HgCaSn2O6 in Pmn21 by ML-r²SCAN -> estimated smallest same-k valence-to-conduction gap with SOC 1.54 eV